Rough figures, taken from calculations and perturbed at random

formula  space group  system  method  remark  result
4H-SiC  P63mc  nearest-neighbor pair of magnesium on the silicon site and magnesium in place of one silicon atom  approximate HSE06  Mg_Si–Mg_Si can rearrange into a lower defect  CBM-referenced depth of ε(-2/-3) 1.71 eV
monoclinic HfO2  -  1NN complex of a single N atom replacing O with substitutional Al on the Hf site  approximate HSE06  Al_Hf–N_O(+4) has rearranged away from the named sites  +4/+3 level, VBM-referenced 0.22 eV
α-Al2O3  -  substitutional Ti on the Al sublattice paired with a Zr_Al substitution  approximate HSE06  -  pair binding energy for a Fermi level at the conduction band's bottom 0.83 eV